Crystal & Theory & n-type Schottky barrier [eV] \\
\hline
TiAl (101)/NaTaO₃ (120) interface & ML-r2SCAN+rVV10 with HSE06 band edges & -0.10 \\